Machine-learning estimates, not calculations

Ga1 In1 O4 Zn1 (space group P2/m, monoclinic), (Ti_Zn–Ti_Zn) defect complex, chemically ordered alloy; estimated hybrid DFT (HSE06); pair binding energy (Ti_Zn•• + Ti_Zn•• → (Ti_Zn–Ti_Zn)••••, energy cost of separating the pair) -0.99 eV